Estimates, from a fitted model

# ML-estimated hardness [HV]; ML-estimated compression modulus [GPa]; ML-estimated Debye temperature [K]
strontium tin arsenide Sr8Sn30As16 230 47 208
LuBe3 intermetallic (No. 221) 689 100 500
strontium erbium silver sulfide SrErAgS3 230 61 263
Te2HgSe3 80 28 149
EuY2O4 (Pnma) 800 130 420
La0.4Nd0.6B6 2500 180 736
Hf6Rh7Si16 1000 180 400
Ce5MnSn3 intermetallic 270 55 195
Ge0.2475Sn0.7425Pd0.08Se2 170 25 173
Sb0.55Bi1.37Pt0.95Ir0.05 490 120 201
Ni5AsB2 800 200 398
terbium cobalt silicide Tb3CoSi3 (No. 12) 800 100 358
Nd2NbPTc2O8 800 120 407
Ca3Al6Ge7Co2 588 79 406
nickel arsenide Ni3As 470 180 327
Mg12NbAu29 280 110 207